Machine-learning estimates, not calculations

ferroelectric orthorhombic hafnium oxide, substitutional Sr on the Hf site complexed with substitutional Al on the Hf site / estimated hybrid DFT (HSE06) (remark: shallow levels aren't counted) / (-/3-) CTL above the VBM: 1.87 eV